Estimates from a network trained on simulations for known or invented materials (not calculations).

tetragonal Zn2AgPt3 in No. 123, (112) face by ML-r2SCAN -> surface energy γ 1.53 J/m2
a-SiO2/a-HfO2 interface with Na–Tl oxide interlayer (cation ratio 50:50) by ML-r2SCAN (remark: a learned potential made the glass; this method failed a lab check; the HfO2 is largely crystalline) -> V_t shift -1.378 V